Estimates, from a fitted model

compound | ML-estimated elastic constant C11 [gigapascals]
Fe2YB2C is 320